Estimated by a model fitted to DFT

rhombohedral LaAlO3 (R-3c), Lu on Al's site next to interstitial vanadium (V, which isn't a vacancy) by surrogate hybrid DFT (HSE06) (remark: shallow levels aren't counted) -> (0/-1) defect level above the top of the valence band 4.97 eV